To the reader: each result here is what a machine-learned model estimates the named functional would give, not a calculation or measurement. Some random noise has been added.

Here the interface segregation energy (referenced to the dopant inside the semiconductor, negative if the best interface site attracts it) for a substitutional Zn atom at the interface of Ge(111) with an overlayer of Gd3Si5 (remark: an idealized interface) is given by ML-estimated r2SCAN as -0.44 eV.
The ML-estimated HSE06 prediction for the binding energy of rutile TiO2 with the Se_O substitutional defect sitting right next to an interstitial Mo atom (remark: all defects neutral) is about 0.16 eV.
Entry for a pair of adjacent defects in β-Ga2O3 comprising the Ba-on-Ga substitution and an extra Co atom between lattice sites (remark: all defects neutral): ML-estimated HSE06 defect-pair binding energy = 4.4 eV.
For TiNiGa (relaxed from COD 1522447) on Ge(110) with an interstitial S atom at the interface (remark: an idealized interface), the dopant segregation energy (best interface site relative to the semiconductor interior, negative if the interface is preferred) expected from ML-estimated r2SCAN is -2.6 eV.
The ML-estimated HSE06 result for the pairing energy (isolated neutral defects minus neutral pair, positive if bound) of the product of the Pt_i defect falling into a single As vacancy in BAs (F-43m) is about 6.6 eV.
Using ML-estimated r2SCAN, we find that the segregation energy (negative when the best interface site is more stable than a site inside the semiconductor) for As at a site normally held by Si at the plane of contact between TiAl and Si(110) (remark: an idealized interface) is -0.9 eV.
